Estimates, from a fitted model

Columns: ML-estimated bulk modulus [GPa]; ML-estimated Debye temperature Θ_D [K]; ML-estimated average volume per atom [Å³]; ML-estimated thermal conductivity κ [W/(m K)]; ML-estimated linear thermal expansion coefficient [10⁻⁶/K]
LaMn₀.₂₇Ga₀.₇₃O₃: 164 443 12.17 3.05 10.3
BaCoBi₂: 45.3 169 29.5 3.32 16.0
V₃ZnO₉: 84 435 13.14 2.31 8.3
Cu1.04Co0.96O: 129 317 11.14 12.8 12.3
Ce₂In₈Sb: 60 188 26.3 16.9 17.8
Ca0.3Yb0.7: 17.4 132 41.4 8.2 23.4
HoTaS: 126 274 19.53 14.6 9.7
Sn₃As₄: 48.1 237 24.5 12.5 14.3